Surrogate-model predictions

FeB-type ZrGe (110)/tetragonal AlGaAs$_2$ (001) [zincblende (100)]; estimated r²SCAN+rVV10 (remark: this method failed a lab check: work of separation); W$_{sep}$ 1.47 J/m^2
hexagonal YB$_2$ (11$\bar{2}$0)/cubic SnTe (111); estimated r²SCAN+rVV10 (remark: this method failed a lab check: work of separation); W$_{sep}$ 1.56 J/m^2
rhombohedral MgAl$_2$Se$_4$ (0001)/cubic SrTe (100); estimated r²SCAN+rVV10; W$_{sep}$ 0.24 J/m^2
hexagonal Co (10$\bar{1}$0)/orthorhombic PbCl$_2$ (001); estimated r²SCAN+rVV10 (remark: this method failed a lab check: work of separation); W$_{sep}$ 1.11 J/m^2
Cr (110) on α-silicon nitride-structured Si$_3$N$_4$ (10$\bar{1}$0); estimated r²SCAN+rVV10 (remark: this method failed its lab check); W$_{sep}$ 2.65 J/m^2
hexagonal TaSi$_2$ (0001)/monoclinic Pt$_3$Si (110); estimated r²SCAN+rVV10; W$_{sep}$ 3.97 J/m^2
CaF2-type NiSi$_2$ (111)/rhombohedral Th$_3$N$_4$ (0001); estimated r²SCAN+rVV10 (remark: this method failed a lab check: work of separation); W$_{sep}$ 2.63 J/m^2
MAX-phase V$_2$GaC (0001)/tetragonal AgAlS$_2$ (103); estimated r²SCAN+rVV10 (remark: this method failed a lab check: work of separation); W$_{sep}$ 2.84 J/m^2